Estimates, from a fitted model

Columns: ML-estimated energy gap [electron volts]; ML-estimated highest zone-centre phonon frequency [wavenumbers]; ML-estimated heat of formation [eV/atom]; ML-estimated θ_D [K]; ML-estimated fusion temperature [K]
O10 Sr1 Ti3 Y2 | 3.34 823 -3.6 576 2041
Ga2 Se1 Te3 Tl2 | 1.03 249 -0.47 149 1038
Na0.06Ni0.94O | 3.81 492 -1.3 594 2036
Be6 P7 | 1.38 637 -0.41 712 1480
Na2Sn2Mn3S8 | 1.83 338 -0.9 265 1171
SiS1.6Se0.4 | 2.98 592 -0.8 203 943
Rb3 Si1 Te3 | 2.42 364 -1.0 133 922
K2.4Li0.6P | 1.31 405 -0.48 246 909
HoNi0.92Sb0.92S0.08 | 0.22 221 -1.0 317 1777
AgYSi0.9Ge0.1S4 | 3.03 537 -1.3 281 1303
Li0.9Ag0.1LaSiS4 | 3.52 575 -1.6 306 1344
PdSe0.6S1.4 | 0.76 432 -0.27 227 942
I11 N3 P4 | 2.22 842 -0.12 113 437
Co1 La2 O6 Te1 | 2.27 700 -2.6 330 1658
Ga2 K2 Sn1 Te5 | 1.16 223 -0.67 155 914
Ba2Mo0.92W0.08O5 | 3.38 903 -2.8 313 1692
La2.7Ca0.3Te4 | 1.01 167 -1.8 198 1844
Mn6Sn2Na2O17 | 1.72 708 -1.9 479 1539
Ag1 Bi1 O4 Zn2 | 2.25 653 -1.2 269 1238
Cu2 Li1 Nb1 Se4 | 2.12 392 -0.74 201 1163
K2 Mn1 S10 Sn2 Y2 | 1.73 385 -1.3 247 1189
Au1 I1 Sb2 Se4 | 1.27 230 -0.16 145 743
C6H4S3.95Te0.05 [P2_1/c] | 2.27 3319 0.21 224 457
RbTeCl3 | 2.30 293 -1.3 149 599
Cs0.1K0.9ZrCuSe3 [Cmcm] | 0.95 239 -1.3 207 1283
Cu3 Ga2 O5 S1 | 1.95 823 -1.4 355 1324
As4 Ba3 Ga2 O16 | 4.38 958 -2.2 343 1470
Na6CoTe4 | 1.72 222 -0.9 185 985
Ag2 Bi2 Cl8 Fe2 O3 | 1.92 589 -1.1 182 715
In1 O8 Sb2 Yb1 | 3.64 810 -2.2 462 1838
In4 Pb7 S13 | 1.22 246 -0.58 205 1087
O1 Rb1 Sr1 | 1.42 324 -1.7 152 1064